Product: CsPrGeSe3
ML-estimated heat conductivity: 0.0191 W/(cm K)